Compound & Symmetry & System & Theory & Remark & Result \\
\hline
K₂CaSeS & P2₁/m, monoclinic & - & ML-r2SCAN+rVV10 & - & CBM effective mass 0.37 mₑ \\
Mg₂CaF₆ & Immm, orthorhombic & - & ML-HSE06 & - & estimated band-gap energy 9.45 eV \\
Zn₄Se₃S & R3m, rhombohedral & - & ML-r2SCAN & - & ε∞ (r2SCAN) 6.10 \\
TiN(100)/ML SnSe contact & - & - & ML-r2SCAN+rVV10 with HSE06 band edges & this method failed a lab check & Schottky barrier height for electrons 0.09 eV \\
CoSb₂F₁₂ & P1̄, triclinic & - & ML-HSE06 & - & electronic dielectric constant 2.18 \\
HoPtBi(101̄1) surface & P6̄2m, hexagonal & - & ML-r2SCAN & - & surface energy γ 0.83 J/m² \\
Gd₆Mn₂SiS₃O₁₂ & P1, triclinic & - & ML-r2SCAN & - & E_f -3.07 eV atom⁻¹ \\
monolayer BiOCl on In(101) & - & - & ML-r2SCAN+rVV10 & - & work of separation without relaxation 0.29 J/m² \\
Cs₄NaPu₆ScO₂₄ & R3̄m, rhombohedral & - & ML-r2SCAN+U & - & CBM effective mass 5.2 mₑ \\
Y₁₁SiSe₃S₆(001) surface & P4/mmm, tetragonal & - & ML-r2SCAN & - & work function 2.58 eV \\
Mg7Ga & I4/mmm & - & ML-r2SCAN & - & shear modulus μ 21.8 GPa \\
MgMnO₂ & P6₃/mmc, hexagonal & neutral Mg vacancy (V_Mg), Mg-rich & ML-r2SCAN & - & formation enthalpy 4.53 eV \\